# Neural-network predictions for known or invented materials

Calculations on EuSi2 on Ge(110) with ML-r2SCAN yield an interfacial energy of 0.11 J/m2.

With ML-r2SCAN, we obtain for BaMg2Si2O7 [C2/c, monoclinic] an ε(0) of 9.2.